Surrogate-model predictions

monoclinic ZrHfO₄ (Pc, #7), defect pair of As incorporated on the Zr sublattice and a H interstitial defect, compositionally ordered alloy by surrogate DFT-HSE06 -> binding energy ((As_Zr–Hᵢ)⁻ from As_Zr⁰ + Hᵢ⁻, > 0 is attractive) 1.19 eV
beta-Ga₂O₃ (C2/m, #12), defect pair of Lu incorporated on the Ga sublattice and Si incorporated on the Ga sublattice by estimated DFT-HSE06 -> binding energy ((Lu_Ga–Si_Ga)⁺ from Lu_Ga⁰ + Si_Ga⁺, > 0 is attractive) 0.08 eV
zinc blende SiGe, defect pair of Ag incorporated on the Si sublattice and Se incorporated on the Si sublattice, compositionally ordered alloy by ML-predicted DFT-HSE06 -> binding energy ((Ag_Si–Se_Si)⁰ from Ag_Si⁻ + Se_Si⁺, > 0 is attractive) 0.96 eV
2H-WSe2 (P63/mmc), Ca on W's site next to N on Se's site by surrogate DFT-HSE06 (remark: shallow levels aren't counted) -> (3-/2-) defect level above the top of the valence band 1.21 eV
tetragonal HfSiO₄ (I4₁/amd, #141), Asᵢ migration, zircon-type, q = +1 by ML-predicted DFT-HSE06 -> migration barrier 0.82 eV
GaSb, defect pair of a Sb vacancy and a Mn interstitial defect by surrogate DFT-HSE06 (remark: shallow levels aren't counted) -> (0/+) defect level below the bottom of the conduction band 0.56 eV
2H-WS₂ (P6₃/mmc, #194), defect pair of Ga incorporated on the W sublattice and Sn incorporated on the W sublattice by ML-estimated DFT-HSE06 -> binding energy ((Ga_W–Sn_W)⁰ from Ga_W⁰ + Sn_W⁰, > 0 is attractive) 0.19 eV
cubic In₂O₃ (Ia3̄, #206), Coᵢ migration, bixbyite, q = +1 by surrogate DFT-r2SCAN -> migration barrier 0.91 eV
monoclinic ZrO₂, defect pair of an O vacancy and a F interstitial defect by ML-estimated DFT-HSE06 -> binding energy ((V_O–Fᵢ)²⁺ from V_O²⁺ + Fᵢ⁰, > 0 is attractive) 0.87 eV
CaF2 (Fm-3m), Na on Ca's site next to Si on Ca's site by ML-DFT-HSE06 (remark: shallow levels aren't counted) -> (-/+) defect level above the top of the valence band 6.88 eV
zircon-type ZrSiO₄, defect pair of Hf incorporated on the Zr sublattice and a Cu interstitial defect by estimated DFT-HSE06 (remark: shallow levels aren't counted) -> (+/2+) defect level above the top of the valence band 2.19 eV
alpha-Al₂O₃, defect pair of Fe incorporated on the Al sublattice and P incorporated on the O sublattice by ML-estimated DFT-HSE06 -> binding energy ((Fe_Al–P_O)⁺ from Fe_Al⁰ + P_O⁺, > 0 is attractive) 1.22 eV
AlN (P63mc), Re migration by the vacancy mechanism, wurtzite, on Al's site, paired with a vacancy of Al, charge +1 by ML-DFT-r2SCAN -> migration barrier 3.25 eV
AlAs, Beᵢ migration, q = +2 by estimated DFT-r2SCAN -> migration barrier 0.46 eV
GaN, Feᵢ migration, q = +3 by estimated DFT-HSE06 -> migration barrier 1.59 eV
cubic BAs (F4̄3m, #216), Beᵢ migration, zinc-blende, q = +2 by surrogate DFT-r2SCAN -> migration barrier 1.05 eV